Output of a DFT surrogate for known or invented materials (not simulated directly).

Hf$_4$ZrC$_4$ (space group I4/m, #87), (120) face by ML-r²SCAN -> work function 3.23 eV